As₂S₃(010) [P2₁/c]/Cu₃TaSe₄(100) [P4̄3m] / ML-r2SCAN+rVV10 (remark: this method failed a lab check) / work per unit area to separate the interface into two free surfaces: 0.55 J m-2
PbCrO4 (I41md) / ML-r2SCAN+U and HSE06 / high-frequency dielectric constant ε∞: 6.98
AlN(101̄0) [P6₃mc]/LaNbO₄(010) [C2/c] interface / ML-r2SCAN+rVV10 with HSE06 band edges / valence band offset (AlN relative to LaNbO₄): 1.81 eV
Ba16PrMn10O30 (C2) / ML-r2SCAN+U and HSE06 / static dielectric constant: 18.0
(0001)-oriented ordered Zr₀.₇₅Ti₀.₂₅Te surface (P6̄m2, no. 187) / ML-r2SCAN+rVV10 / E_vac − EF: 3.80 eV
amorphous Ga37S57Te6 / ML-r2SCAN+D3 (remark: a learned potential made the glass) / formation energy per atom: -0.61 eV atom⁻¹
Mg2HgCdSe4 (I-42m) / ML-HSE06 / high-frequency dielectric constant ε∞: 5.60
Mg₂AlSn₂Rh₃O₁₂ (P1̄, no. 2), 300 K / ML-r2SCAN+U / kL (no isotope scattering): 14.3 W m⁻¹ K⁻¹
Li₆Ta₂AlTl₃Te₁₂ (I4̄2m, no. 121) / ML-r2SCAN / CBM effective mass: 1.26 m0
(301)-oriented ErMnSi surface (Pnma, no. 62) / ML-RPBE / RPBE-calculated adsorption energy E_ads for OH: -2.06 eV
(101̄3)-oriented CaCu₂Se₂ surface (P3̄m1, no. 164) / ML-r2SCAN+rVV10 / VBM depth below vacuum: 4.19 eV
NaBBr₄ (P4̄2c, no. 112) / ML-HSE06 / predicted band-gap energy: 5.63 eV